A fitted model's guesses for possibly hypothetical materials (not first-principles results):

When Pm$\bar{3}$m TiTc(100) covered by Fm$\bar{3}$m MgO(100), lattice match 4 is calculated with ML-r2SCAN+rVV10 (remark: this method failed a lab check), the work of separation per unit area is 1.86 J/m2.